# Learned estimates of DFT results for real and hypothetical materials (not calculations)

Sn2Mg3Cs2S8 (P21/c) was studied in ML-r²SCAN+rVV10, where its shear modulus equals 11.3 GPa.
Within ML-HSE06, Sr5Sn2P6 (Pbam) is found to have an estimated band gap of 0.93 eV.
Within ML-r2SCAN, I in the Ir matrix (T = 500 K) is found to have a free energy of segregation to grain boundaries of -1.82 eV.
Within ML-r²SCAN with HSE06's shift, melt-quenched amorphous (Al2O3)0.392(Y2O3)0.208(HfO2)0.4 (remark: a learned potential made the glass; this method failed a lab check) is found to have an estimated Tauc gap of 5.78 eV.
Within ML-RPBE, the (0001) surface of Zr2Co3Ge (P-3m1) is found to have an adsorption energy of O by RPBE of -1.67 eV.
Within ML-r²SCAN+U, a (10-12)-oriented surface of Cr2PdBaO8 (P-3) (from the bulk band edges) is found to have an ionization energy of 6.99 eV.
Pb4Pt3Pd (P21/m) was studied in ML-r2SCAN, where its shear modulus equals 26.2 GPa.
La2SiO5 (lanthanum oxyorthosilicate) (Amm2) was studied in ML-r2SCAN, where its static dielectric constant equals 15.8.
Within ML-r²SCAN+rVV10, amorphous Hf86Si14 oxide (remark: a learned potential made the glass) is found to have a density of 8.50 g/cm³.
OsO2/Si (111) was studied in ML-r²SCAN with HSE06 band edges (remark: this method failed a lab check), where its electron barrier equals 0.41 eV.
Within ML-r²SCAN+rVV10, FeTlTe2 (I-42d) is found to have an estimated band gap of 0.59 eV.
Within ML-r²SCAN+rVV10, SrBr2 (Fm-3m) is found to have a hole mass of 1.13 m_e.
A (121)-oriented surface of Ce3P4 (I4/m) was studied in ML-r2SCAN, where its surface energy equals 0.88 J/m².
Within ML-r2SCAN, TbMgSi (P63/mmc) is found to have a bulk modulus of 72 GPa.
melt-quenched amorphous (La2O3)0.515(HfO2)0.485 was studied in ML-r²SCAN+rVV10 (remark: a learned potential made the glass), where its Young's modulus equals 93 GPa.
Within ML-r²SCAN+rVV10, PbFrCl3 (P4/mbm) is found to have an electron effective mass of 0.32 electron masses.
Within ML-GW (G₀W₀@r²SCAN), Ca10Sr5S9O6 (P3) is found to have an estimated band gap of 4.63 eV.
MnGa2Sb2V6O24 (R-3) was studied in ML-r²SCAN+U and HSE06, where its electronic permittivity equals 3.64.
Within ML-r²SCAN+rVV10, melt-quenched amorphous (Al2O3)0.444(SiO2)0.413(La2O3)0.103(Nb2O5)0.04 (remark: a learned potential made the glass) is found to have a Young's modulus of 102 GPa.
A neutral lithium vacancy defect in Ni2Co2LiGe3 (Cmm2) (Li-rich) was studied in ML-r2SCAN, where its formation energy equals 0.73 eV.
ZrSmKO4 (P-421m) was studied in ML-r2SCAN, where its formation energy equals -3.33 eV per atom.
Within ML-HSE06, a (10-4)-oriented surface of ordered Mg0.5Zn0.5O (P21/c) (from the bulk band edges) is found to have an ionization energy of 6.64 eV.
Ta2ZnRh2O7 (I4/m) was studied in ML-r²SCAN, quasi-harmonic to first order, where its mean linear thermal expansion at 300 K by r2SCAN equals 3.7 10⁻⁶/K.
Within ML-r2SCAN, RaZrP2O8 (C2/m) is found to have a hole mass of 4.1 m_e.